Predictions of a model fitted to DFT for materials that may not exist (not calculations).

At the ML-HSE06 level, La₅In₃Br (P6₃/mcm) shows an estimated band gap Eg of 0.0 eV.

According to an ML model of a learned potential, amorphous Si67Mg33 oxide has a mass per unit volume of 2.4 g/cm³.

According to ML-r2SCAN, Ru₈Mn₃ (R3̄m) has a resistivity ρ at 300 K of 45 uOhm cm.

According to ML-HSE06, the (111) surface of ZnY2S4 (Fd-3m) (from the bulk band edges) has a VBM depth below vacuum of 5.1 eV.

At the ML-HSE06 level, LaAgSe2 (R-3m) shows an ion-clamped dielectric constant of 7.0.

According to ML-r2SCAN, the (100) surface of Zn₂V₃O₈ (P4₃32) (from the bulk band edges) has a VBM depth below vacuum of 5.5 eV.

At the ML-r²SCAN+rVV10 level, Al(001) on OsO2(101) (rutile structure) (remark: this method failed a lab check) shows a work of separation W_sep of 3.5 J/m^2.

At the ML-HSE06 level, SrHfSeS₅ (Pbcm) shows an ion-clamped dielectric constant of 6.1.

At the ML-r2SCAN level, SrCuGe₃ (Fm3̄m) shows a bulk modulus B of 68 GPa.

According to ML-r²SCAN+rVV10, ordered Ga₀.₅Al₀.₅Te (R3m) has a modulus of rigidity (G) of 16 GPa.

At the ML-r2SCAN level, YMgMnFe₃Ni₆ (P4̄3m) shows a ΔHf of -0.1 eV atom⁻¹.

At the ML-PBEsol + spin-orbit coupling level, La₂NiMg₈ (P4/mmm) shows a resistivity ρ at 300 K of 37 uOhm cm.

At the ML-r2SCAN level, ZrO₂ with an Ir₃Y metal gate (remark: a learned potential made the glass; this method failed a lab check) shows an effective work function of 4.0 eV.

According to ML-r2SCAN, CoRhIr4 (P4/mmm) has a plasma frequency ωp of 6.8 eV.

At the ML-HSE06 level, a F-on-Si antisite (F_Si) in NaLiSiF₆ (Cmmm) (remark: further charges may be stable) shows a (+1/0) level relative to the valence band maximum of 2.1 eV.

According to ML-r²SCAN+rVV10, monoclinic Ba₂TiO₄ (001) with a cubic LiI (111) overlayer, fit 2 (remark: this method failed a lab check) has a work of separation W_sep of 0.8 J/m^2.

According to ML-r2SCAN, the a-SiO₂/a-HfO₂ heterostructure with a ternary oxide interlayer of 75 cation% Po and 25 cation% P (remark: a learned potential made the glass; this method failed a lab check; the HfO2 is largely crystalline) has a Vth shift of -0.98 V.

At the ML-r2SCAN level, Ni₂Si/AlGaN₂ (101̄0) shows an areal energy density of the interface of 2.0 J/m^2.

At the ML-r²SCAN+rVV10 with HSE06 band edges level, Tm on K's site in K3NbSe4 (Pnma) (in the growth that favours it most) (remark: further charges may be stable) shows a defect formation energy E^f for a mid-gap Fermi level of 2.0 eV.

At the ML-RPBE level, the (101̄4) surface of ScHfSb₂ (R3̄m) shows a ΔE_OH* (RPBE) of -1.1 eV.

At the ML-r2SCAN level, AcSc(PO₄)₂ (P3̄m1) shows an electron effective mass m* of 1.4 m₀.

According to ML-r2SCAN, LaCu₂/c-BN (001) has an areal energy density of the interface of 3.2 J/m^2.

At the ML-r2SCAN level, B₃PtAl₄ (R3) shows a resistivity ρ at 300 K of 41 uOhm cm.

At the ML-r²SCAN with hybrid band edges level, amorphous Ge0.9P0.1O2.05 on GaN (remark: a learned potential made the glass; this method failed a lab check) shows an electron injection barrier of 1.2 eV.

According to ML-r²SCAN+rVV10 with HSE06 band edges, corundum-type In₂O₃ (0001) covered by Ir (001) has an n-type Schottky barrier height of -0.1 eV.

At the ML-r²SCAN+rVV10 with HSE06 band edges level, a tetragonal Mo₂B (211) contact on tetragonal InGaSb₂ (001) [zincblende (100)] (remark: this method failed a lab check) shows an n-type Schottky barrier height of 0.1 eV.

At the ML-r²SCAN+rVV10 level, ScHfIrPtSb₂ (R3m) shows a modulus of rigidity (G) of 70 GPa.

According to ML-r²SCAN+rVV10 with HSE06 band edges, the HfN (100)/monolayer α-In₂Se₃ (tetrahedral In down) contact (remark: this method failed a lab check) has an n-type Schottky barrier height of 0.0 eV.

At the ML-r2SCAN level, NaI₃O₈ (P4̄n2) shows a hole mass of 4 m₀.

At the ML-r2SCAN level, Y₂C₂Te (C2/c) shows an estimated band gap Eg of 0.0 eV.

According to ML-r²SCAN+rVV10, the AuIn₂ (111)/monolayer WSi₂N₄ contact has an unrelaxed work of separation W_sep of 0.3 J/m^2.

According to ML-r²SCAN with HSE06's shift, a-Si₀.₅₃Ta₀.₃₉Hf₀.₀₈O₂.₁₉₅ (remark: a learned potential made the glass; this method failed a lab check) has an estimated optical band gap (Tauc) of 5.2 eV.